Properties predicted by machine learning for possibly hypothetical materials

With ML-DD-RSH-CAM, we obtain for a Ga-on-S antisite (Ga_S) in Ga4Fe2Se3S6 (Cmm2, orthorhombic) (remark: further charges may be stable) a (+/0) CTL above the VBM of 1.47 eV.